ML estimates

formula & functional & remark & n-SBH [eV] \\
\hline
Zr$_2$Rh on top of AlGaSb$_2$ (001) & ML-r2SCAN with HSE06 band edges & this method failed a lab check & 0.40 \\
NbAu$_2$ on top of c-BN (110) & ML-r2SCAN with HSE06 band edges & this method failed a lab check & 2.86 \\
RhSn$_2$ on top of SiGe (001) & ML-r2SCAN with HSE06 band edges & this method failed a lab check & 0.79 \\
ReO$_3$ on top of CdZnTe$_2$ (001) & ML-r2SCAN with HSE06 band edges & this method failed a lab check & 1.23 \\
BeCo on diamond(001) & ML-r2SCAN with HSE06 band edges & this method failed a lab check & 4.28 \\
Rh$_2$Si on top of AlN (0001) & ML-r2SCAN with HSE06 band edges & this method failed a lab check & 2.70 \\
Ni$_3$Ge on top of InGaP$_2$ (001) & ML-r2SCAN with HSE06 band edges & this method failed a lab check & 0.85 \\
RhPb on Si(110), with segregated In & ML-r2SCAN with HSE06 band edges & this method failed a lab check & 0.63 \\
YIn on top of InP (001) & ML-r2SCAN with HSE06 band edges & this method failed a lab check & 0.02 \\
Y$_2$C on top of Ga$_2$AsP (001) & ML-r2SCAN with HSE06 band edges & this method failed a lab check & 0.65 \\
Ho on top of ZnO (10$\bar{1}$0) & ML-r2SCAN with HSE06 band edges & this method failed a lab check; 4f levels left out & -0.14 \\
BaSi6 on Si(111), with segregated Ge & ML-r2SCAN with HSE06 band edges & this method failed a lab check & 0.62 \\
Ti$_3$AlC$_2$ on top of CdTe (110) & ML-r2SCAN with HSE06 band edges & this method failed a lab check & 0.01 \\
Pt2Sn3 on InAlP2(110) & ML-r2SCAN with HSE06 band edges & this method failed a lab check & 1.23 \\
WC on ZnO(0001) & ML-r2SCAN with HSE06 band edges & this method failed a lab check & -0.59 \\
Ca$_2$In on top of N-terminated diamond (001) & ML-r2SCAN with HSE06 band edges & this method failed a lab check & 3.50 \\
PtTe$_2$ on top of Ga$_2$AsP (001) & ML-r2SCAN with HSE06 band edges & this method failed a lab check & 1.23 \\
RuB$_2$ on top of 6H-SiC (0001) & ML-r2SCAN with HSE06 band edges & this method failed a lab check & 1.32 \\
Ti$_3$AlC$_2$ on top of 3C-SiC (110) & ML-r2SCAN with HSE06 band edges & this method failed a lab check & 0.48 \\
CuS$_2$ on top of 6H-SiC (0001) & ML-r2SCAN with HSE06 band edges & this method failed a lab check & 0.45 \\
ScIn3 on InAlAs2(001) & ML-r2SCAN with HSE06 band edges & this method failed a lab check & 0.21 \\
Mo$_3$Ge on top of AlGaAs$_2$ (110) & ML-r2SCAN with HSE06 band edges & this method failed a lab check & 0.79 \\
Ni3Sn4 on Si(110) & ML-r2SCAN with HSE06 band edges & this method failed a lab check & 0.59 \\
Y$_5$Si$_3$ on top of AlGaAs$_2$ (001) & ML-r2SCAN with HSE06 band edges & this method failed a lab check & 0.53 \\
AuPb2 on Si(111), with segregated Te & ML-r2SCAN with HSE06 band edges & this method failed a lab check & 0.54 \\
TaIr$_3$ on top of α-Ga$_2$O$_3$ (0001) & ML-r2SCAN with HSE06 band edges & this method failed a lab check & 0.86 \\
BaSi on top of H-terminated diamond (001) & ML-r2SCAN with HSE06 band edges & this method failed a lab check & 2.94 \\
ScSn$_2$ on top of c-BN (110) & ML-r2SCAN with HSE06 band edges & this method failed a lab check & 2.49 \\
WB2 on AlN(000-1) & ML-r2SCAN with HSE06 band edges & this method failed a lab check & 1.74 \\
Nb$_3$Ir on top of InP (110) & ML-r2SCAN with HSE06 band edges & this method failed a lab check & 0.33 \\
MgRh on top of GaN (10$\bar{1}$0) & ML-r2SCAN with HSE06 band edges & this method failed a lab check & 1.44 \\
LaS on top of H-terminated diamond (001) & ML-r2SCAN with HSE06 band edges & this method failed a lab check & 3.90 \\